Estimated by a model fitted to DFT

{"compound": "Ru(0001) on a CuBSe2(101) substrate", "method": "surrogate r2SCAN+rVV10", "remark": "this method failed a lab check: work of separation", "work per unit area to separate the interface into two free surfaces [J/m²]": 2.32}
{"compound": "P42/mnm IrO2(110) on Pm-3m ScRh3(100)", "method": "surrogate r2SCAN+rVV10", "work per unit area to separate the interface into two free surfaces [J/m²]": 3.79}